Estimates, from a fitted model

For each compound: ML-estimated heat of formation [eV per atom]; ML-estimated room-temperature thermal conductivity [W/(m K)]; ML-estimated Young's modulus [gigapascals]; ML-estimated linear thermal expansion coefficient [×10⁻⁶ K⁻¹]
Ag$_{2}$ZnBr$_{4}$ [Pnma] -0.78, 0.369, 16, 22.1
TaTl$_{2}$ 0.20, 7.9, 80, 14.5
CaH$_{7}$C$_{7}$ -0.09, 2.52, 20, 26.9
SrAg$_{13}$ -0.06, 126, 79, 19.0
HReO$_{4}$ -1.43, 2.61, 27, 35.6
Cs$_{2}$LaBiCl$_{6}$ -2.04, 0.470, 22, 22.5
TaC0.249Sb0.747 -0.36, 12.4, 180, 8.0
Rb$_{10}$Sn$_{4}$S$_{3}$O$_{18}$ -1.92, 1.08, 47, 22.6
ErGaO$_{3}$ -3.14, 7.0, 220, 8.6
Cd6As -0.02, 16.2, 40, 24.7
ScFe$_{5}$ -0.12, 23.6, 180, 11.8
Li0.96Cs0.04Cl -2.13, 2.39, 46, 46.2
Ag3MoO3As -0.85, 0.90, 45, 16.0
CrN$_{3}$Na$_{3}$ -0.43, 3.36, 68, 22.9
ScS$_{2}$ -1.80, 4.18, 100, 11.2
Cs$_{2}$IrBr$_{6}$ [Fm$\bar{3}$m] -1.19, 0.57, 15, 37.1